Estimated by a model fitted to DFT

1. strontium oxide (100) covered by IrGe(011): ML-r2SCAN+rVV10 (remark: this method failed a lab check: work of separation) work of separation W_sep 1.35 J/m2
2. R-3m CuAlO2(01-12) on P21/c XeF4(10-2): ML-r2SCAN+rVV10 work of separation W_sep 1.47 J/m2
3. BaO₂H₂(001) covered by molybdenum(111): ML-r2SCAN+rVV10 (remark: this method failed a lab check: work of separation) work of separation W_sep 1.13 J/m2
4. yttrium fluoride (010) covered by BaPd(010): ML-r2SCAN+rVV10 (remark: this method failed a lab check: work of separation) work of separation W_sep 0.37 J/m2
5. Ca₃SnO(110) covered by Co₂MnAl(100): ML-r2SCAN+rVV10 (remark: this method failed a lab check: work of separation) work of separation W_sep 1.52 J/m2
6. lutetium monosulfide (100) covered by zirconium tritelluride (001): ML-r2SCAN+rVV10 work of separation W_sep 1.21 J/m2
7. Zr₅Si₃(0001) covered by dicobalt boride (101): ML-r2SCAN+rVV10 work of separation W_sep 4.13 J/m2
8. cesium hydride (100) covered by diyttrium carbide (0001): ML-r2SCAN+rVV10 (remark: this method failed a lab check: work of separation) work of separation W_sep 0.99 J/m2